Surrogate-model predictions

bixbyite In2O3 (Ia-3), Br on O's site next to Ca on In's site / surrogate HSE06 / charge-neutral pair binding energy: 2.61 eV
monoclinic HfO2, In substituting for Hf paired with interstitial Ni at nearest-neighbour distance / ML-predicted HSE06 / fixed-charge binding energy for In_Hf(-1) + Ni_i(+1) → In_Hf–Ni_i(0): 0.56 eV
orthorhombic Si2N2O, Ni interstitial beside a Cu interstitial / ML-estimated HSE06 / defect-pair binding energy for Cu_i(+1) + Ni_i(+1) → Cu_i–Ni_i(+2): -0.6 eV
2H-MoS2 (P63/mmc), Se substituting for S with the Hf_Mo substitutional defect as its nearest neighbour / ML-estimated HSE06 / charge-conserving binding energy for Hf_Mo(-1) + Se_S(0) → Hf_Mo–Se_S(-1): 0.04 eV
tetragonal SrTiO3, Ba on Sr's site next to a vacancy of Ti / ML-predicted HSE06 / binding energy of the pair in charge state -4: -0.1 eV
wurtzite GaN (P63mc), Zn on Ga's site next to interstitial Co / ML-predicted HSE06 / binding energy when E_F lies at the conduction band's bottom: 0.8 eV
α-Al2O3, extra, interstitial K atom beside a Zr atom occupying an Al site / ML-predicted HSE06 / complex binding energy for total charge 0: 1.2 eV
diamond cubic Si, Au on Si's site next to Ti on Si's site / estimated HSE06 / charge-neutral pair binding energy: 0.65 eV
zinc-blende InP (F-43m), Be_In-Nb_In complex / estimated HSE06 / complex binding energy, Be_In(-1) + Nb_In(0) → Be_In–Nb_In(-1): 0.03 eV
CuAu-I ordered InGaAs2, C on In's site next to Ca on Ga's site, an ordered alloy / estimated HSE06 / association energy for C_In(+1) + Ca_Ga(-1) → C_In–Ca_Ga(0): 0.81 eV
HfSiO4 (I41/amd), As on Hf's site next to interstitial Be / ML-predicted HSE06 / reaction energy gain for As_Hf(-3) + Be_i(0) → As_Hf–Be_i(-3): 2.28 eV
baddeleyite (ZrO2), first-neighbour pair formed by the N_O substitutional defect and B occupying one Zr site / ML-HSE06 / pair binding energy at total charge +3: 3.6 eV
C-type Y2O3, phosphorus at an yttrium site beside copper replacing an yttrium atom / ML-HSE06 / pair binding energy (Cu_Y(-1) + P_Y(+2) → Cu_Y–P_Y(+1)): 1.26 eV
wurtzite AlN (P63mc), 1NN complex of the N vacancy with the Ta-on-Al substitution / surrogate HSE06 / defect-pair binding energy for Ta_Al(+1) + v_N(+1) → Ta_Al–v_N(+2): 0.54 eV
cubic BN, nearest-neighbor pair of a V_N vacancy and Ti on the B site / estimated HSE06 / binding energy (positive if they attract) (Ti_B(0) + v_N(+1) → Ti_B–v_N(+1)): 2.86 eV
HfZrO4 (Pc), As on O's site next to N on O's site, an ordered alloy / ML-estimated HSE06 / energy released by the reaction As_O(+3) + N_O(+1) → As_O–N_O(+4): 2.77 eV